These calculated values have been blurred a little, so none is exact.

Our approximate HSE06 estimate of the metastable transition level below conduction band (+4/+3) for the oxygen vacancy neighboring the oxygen vacancy in θ-Al$_2$O$_3$ (C2/m) (remark: v_O–v_O(+4) has rearranged away from the named sites; v_O–v_O(+4) may not be converged) is about 3.21 eV.
For the oxygen vacancy neighboring titanium incorporated on the gallium sublattice in β-Ga$_2$O$_3$, the approximate HSE06 metastable transition level below conduction band (+3/+2) is 1.4 eV.
The entry for interstitial hydrogen neighboring phosphorus incorporated on the silicon sublattice in zircon (ZrSiO$_4$) records the approximate HSE06 metastable transition level below conduction band (+1/0) as about 3.77 eV.
Note on Al on Zn's site next to a vacancy of Te in ZnTe (F-43m) (remark: the host may rearrange around Al_Zn–v_Te(0); Al_Zn–v_Te can rearrange into a lower defect): metastable transition level below conduction band (+1/0) with approximate HSE06 is about 0.3 eV.
We report the approximate HSE06 metastable transition level below conduction band (-2/-3) for yttrium incorporated on the lanthanum sublattice neighboring germanium incorporated on the lanthanum sublattice in A-type La$_2$O$_3$ (remark: the host may rearrange around Ge_La–Y_La(-3)) as 0.65 eV.
